Machine-learning estimates, not calculations

ML-estimated r2SCAN+rVV10 gives the Sc3InN(100)/Lu(10-10) interface a work of separation of 2.3 J/m².

ML-estimated r2SCAN+rVV10 predicts that the Zr3Al3C5(0001)/ZrNi3(10-10) interface has a work of separation of 3.4 J/m².

ML-estimated r2SCAN+rVV10 gives the CaPtF6(01-12)/Zr3GeO8(101) interface a work of separation of 0.9 J/m².

ML-estimated r2SCAN+rVV10 predicts that Cmcm ZrSi(111) on P6222 NbSi2(0001) has a work of separation of 3.2 J/m².

ML-estimated r2SCAN+rVV10 predicts that the NbAs(001)/YNi2(110) interface has a work of separation of 4.4 J/m².

ML-estimated r2SCAN+rVV10 predicts that the Co2FeAl(111)/PbI2(0001) [4H polytype] interface (remark: this method failed a lab check: work of separation) has a work of separation of 1.1 J/m².

ML-estimated r2SCAN+rVV10 gives Pm-3m BaMoO3(110) on Pm-3m AuZn(110) a work of separation of 1.3 J/m².

ML-estimated r2SCAN+rVV10 predicts that the Nb2Se(001)/CuAu(110) interface has a work of separation of 1.5 J/m².

ML-estimated r2SCAN+rVV10 gives P42/mnm CoGa3(001) on Pm-3m ErMg(100) a work of separation of 3.2 J/m².

ML-estimated r2SCAN+rVV10 predicts that Fd-3m LuIr2(111) on P63/mmc WSe2(0001) (remark: this method failed a lab check: work of separation) has a work of separation of 1 J/m².

ML-estimated r2SCAN+rVV10 predicts that the Mo3Ge(100)/Ti5Si3(10-10) interface has a work of separation of 4.3 J/m².

ML-estimated r2SCAN+rVV10 gives the ZrSi(010)/Ba2ZnN2(001) interface (remark: this method failed a lab check: work of separation) a work of separation of 1.1 J/m².